Properties predicted by machine learning for materials that may not exist (not first-principles results):

ML-r²SCAN with hybrid band edges run on interface between a-Ge0.7Hf0.3O1.22N0.52 and Si (remark: a learned potential made the glass; this method failed a lab check) finished: conduction-edge offset (barrier for electrons) = 0.7 eV
ML-r2SCAN meta-GGA run on Ba6TaGa5Ru2 (space group Pmm2) finished: bare plasma frequency ω_pl = 1.8 eV
ML-r2SCAN meta-GGA run on BeAl4S7 (space group C2, No. 5), neutral S monovacancy, sulfur chemical potential at its upper limit finished: ΔE_f = 3.4 eV
ML-r2SCAN meta-GGA run on Y9Al3P4 (space group F-43m, No. 216) finished: bare plasma frequency ω_pl = 1.1 eV
ML-HSE06 + SOC run on Al0.25Ga0.75As0.8125P0.1875/Zn0.375Mg0.625S0.5625Te0.4375 on GaAs(110) (remark: this method failed a lab check) finished: valence-band edge of Al0.25Ga0.75As0.8125P0.1875 above that of Zn0.375Mg0.625S0.5625Te0.4375 = 0.5 eV
ML-r2SCAN meta-GGA run on Ni3Ga3Al (space group R3m, No. 160) finished: bulk modulus B_0 = 148 GPa
an ML model of a dielectric-dependent hybrid + SOC run on β-Al0.5In0.5GaO3/β-(Al0.25Ga0.75)2O3 heterojunction on β-Y2O3(001) (remark: this method failed a lab check) finished: conduction-band edge of β-Al0.5Ga1.5O3 above that of β-Al0.5In0.5GaO3 = 0.3 eV
ML-r²SCAN+rVV10 run on HfSc3Co2Ir2 (space group Fm-3m, No. 225) finished: modulus of rigidity (G) = 76 GPa
ML-r2SCAN meta-GGA run on Sr4TcO6 (space group R-3c, No. 167), Tc_Sr + Sr_Tc antisite pair, charge: 0 finished: formation energy of a close antisite pair = 4.1 eV
ML-HSE06 hybrid DFT run on SrCu4H12 (space group Im-3) finished: predicted band-gap energy = 0.0 eV
ML-HSEsol run on La2Ti3O9 (space group I23, No. 197) finished: formation energy from the elements = -3.4 eV per atom
ML-r²SCAN with HSE06 band edges run on boron arsenate (space group Cc, No. 9), F incorporated on the O sublattice (remark: further charges may be stable) finished: (+/0) thermodynamic transition level above the valence band edge = 3.5 eV
ML-r2SCAN meta-GGA run on Na18BeH20 (space group P-42m, No. 111) finished: modulus of rigidity (G) = 17 GPa
ML-HSE06 hybrid DFT run on RbScGe (space group Pbcm, No. 57), (102) slab, from the bulk band edges finished: ionization energy = 2.6 eV
ML-r²SCAN+rVV10 run on AuO(OH) (2L) (remark: this method failed a lab check) finished: separation work = 0.63 J m⁻²
ML-r2SCAN meta-GGA run on solid solution of mercury in nickel at a temperature of 650 K finished: ΔG_seg at grain boundaries = -0.8 eV